According to ML-r2SCAN, Cu2Ga5Zr (I4/mmm) has a predicted energy band gap of 0.00 eV.

According to ML-r2SCAN, Zr3Ti2Ga3 (P63/mcm) has a predicted energy band gap of 0.00 eV.

According to ML-r2SCAN, Ga2B3 (P-1) has a predicted energy band gap of 0.00 eV.

At the ML-PBEsol level, As3C8Sn3Ti9W3 (Pm) shows a predicted energy band gap of 0.00 eV.

According to ML-r2SCAN, In3Lu2Sb3Se9Zn6 (P21/c) has a predicted energy band gap of 0.84 eV.

At the ML-r2SCAN level, CrCuS3Zn (C2/m) shows a predicted energy band gap of 0.64 eV.

According to ML-r²SCAN+rVV10, C16H19FO (P21) has a predicted energy band gap of 3.85 eV.

At the ML-r2SCAN level, PdSb2SrZn (P-1) shows a predicted energy band gap of 0.00 eV.